Estimates, from a fitted model

# ML-estimated band gap [eV]
NaYbZr2S6: 1.51
Er$_{0.94}$Sb$_{0.06}$In$_{3}$S$_{6}$: 1.32
Li$_{0.8}$La$_{0.2}$TiO$_{3}$: 3.27
SrZnSiSe$_{4}$: 3.21
BeCu2GeSe4: 1.62
MgBi$_{2}$Se$_{4}$: 0.59
NaSmSe$_{2}$: 2.85
Pb0.7Sr0.3S: 1.62
H$_{2}$NiSn$_{3}$S$_{8}$: 1.62
orthorhombic BaTbCuSe$_{3}$ (space group Cmcm): 1.95
Sr2CuCl1.7F0.3O2 (space group I4/mmm): 2.04
BaCu2SiTe0.4Se3.6: 2.37
MoS1.39Se0.61: 1.79
Cd$_{3}$Ag$_{2}$Br$_{8}$: 3.20
Mn$_{2}$In$_{4}$Ga$_{2}$HgSe$_{12}$: 1.76
CsLaS$_{3}$Zn: 3.54